Machine-learning estimates for known or invented materials.

ML-r2SCAN+rVV10 run on P63/mmc Tb(0001) on Pnma Rb2ZnCl4(001) (remark: this method failed a lab check) finished: work of separation = 0.63 J/m²
ML-r2SCAN+rVV10 run on BeSe(110) covered by K2Te(111) (remark: this method failed a lab check) finished: work of separation = 0.16 J/m²
ML-r2SCAN+rVV10 run on Pm-3m SrMg(100) on Fm-3m MgS(100) (remark: this method failed a lab check) finished: work of separation = 0.66 J/m²
ML-r2SCAN+rVV10 run on SrS2(112) covered by Y2BiO2(101) (remark: this method failed a lab check) finished: work of separation = 1.21 J/m²
ML-r2SCAN+rVV10 run on Nd2O2S(0001) covered by Nb6C5(110) (remark: this method failed a lab check) finished: work of separation = 1.89 J/m²
ML-r2SCAN+rVV10 run on Sb2Te(0001) covered by Ni3Se2(01-12) (remark: this method failed a lab check) finished: work of separation = 0.61 J/m²
ML-r2SCAN+rVV10 run on Immm CsS(101) on P6/mmm MgB2(10-11) (remark: this method failed a lab check) finished: work of separation = 0.78 J/m²
ML-r2SCAN+rVV10 run on Ibam SiSe2(100) on I4/mmm Na2HgO2(001), fit 3 (remark: this method failed a lab check) finished: work of separation = 0.17 J/m²
ML-r2SCAN+rVV10 run on InGaO3(0001) covered by BeTe(110) (remark: this method failed a lab check) finished: work of separation = 1.26 J/m²
ML-r2SCAN+rVV10 run on monoclinic Ga2O3(100) covered by Pr2O2S(0001) (remark: this method failed a lab check) finished: work of separation = 1.04 J/m²
ML-r2SCAN+rVV10 run on BaSnO3(110) covered by HfS3(001), lattice match 2 (remark: this method failed a lab check) finished: work of separation = 0.34 J/m²
ML-r2SCAN+rVV10 run on YAg(110) covered by BeSiN2(010) (remark: this method failed a lab check) finished: work of separation = 2.44 J/m²
ML-r2SCAN+rVV10 run on BaSnO3(100) covered by Ti2AlC(0001) (remark: this method failed a lab check) finished: work of separation = 4.36 J/m²
ML-r2SCAN+rVV10 run on Ca2SnO4(101) covered by B4C(010) (remark: this method failed a lab check) finished: work of separation = 2.61 J/m²
ML-r2SCAN+rVV10 run on Cs2S(100) covered by Hf(0001) (remark: this method failed a lab check) finished: work of separation = 0.35 J/m²
ML-r2SCAN+rVV10 run on ZnGa2S4(100) covered by AlInAs2(001) [zincblende (100)] (remark: this method failed a lab check) finished: work of separation = 0.41 J/m²
ML-r2SCAN+rVV10 run on Pm-3m YZn(111) on Im-3m Mo(100) (remark: this method failed a lab check) finished: work of separation = 3.74 J/m²
ML-r2SCAN+rVV10 run on hexagonal CdS(11-20) covered by Pd3Sn(110) (remark: this method failed a lab check) finished: work of separation = 1.49 J/m²
ML-r2SCAN+rVV10 run on V3Ge(100) covered by hexagonal Co(10-10) (remark: this method failed a lab check) finished: work of separation = 4.54 J/m²
ML-r2SCAN+rVV10 run on Si(111) covered by AgAlSe2(110), lattice match 2 (remark: this method failed a lab check) finished: work of separation = 1.56 J/m²
ML-r2SCAN+rVV10 run on rhombohedral Ga2O3(01-12) covered by BaO(100) (remark: this method failed a lab check) finished: work of separation = 1.59 J/m²
ML-r2SCAN+rVV10 run on Cu(110) covered by Ti2GaN(0001), lattice match 4 (remark: this method failed a lab check) finished: work of separation = 4.19 J/m²
ML-r2SCAN+rVV10 run on LaP(100) covered by Ag(111) (remark: this method failed a lab check) finished: work of separation = 1.30 J/m²
ML-r2SCAN+rVV10 run on AlInN2(100) [wurtzite (11-20)] covered by SrBi2O4(100) (remark: this method failed a lab check) finished: work of separation = 0.91 J/m²